Estimates, from a fitted model

# ML-estimated coefficient of thermal conductivity [W/(m K)]; ML-estimated Vickers hardness [GPa]; ML-estimated Debye temperature θ_D [kelvin]; ML-estimated mean atomic volume [Å³/atom]
Se6I11 is 0.83 0.55 112 37.5
SrSnV2O8 is 3.30 5.3 375 14.65
SrTi(BO3)2 is 4.98 6.9 539 11.12
In3P2As is 18.1 4.39 280 26.2
ScYbSi2O7 is 4.91 10.6 558 12.03
Fe4Sb3 is 4.66 4.15 286 16.77
Ce4Bi2Se4O5 is 1.28 3.35 242 20.7
IrAs is 11.2 7.3 290 15.71
Cd0.98Be0.02Te is 3.26 0.71 160 33.0
GaSeAs is 4.13 2.32 236 23.5
Be0.9Zn0.1O is 21.7 12.0 1002 7.52
Mg3SeTe2 is 4.36 1.15 214 30.3
Mg0.6Ni0.4O is 13.8 8.7 745 9.25
MgSi0.7Ge0.3N2Yb0.02O0.03 is 11.5 15.4 785 11.07
ErSc3Ga2S9 is 1.75 3.81 328 21.0
ZnGa2TeS3 is 2.91 3.36 288 23.2